Estimated by a model fitted to DFT

## Pt(100)/K3Bi(10-10)
ML-estimated r2SCAN+rVV10 results
remark: this method failed a lab check: work of separation
work of separation: 1.79 J/m²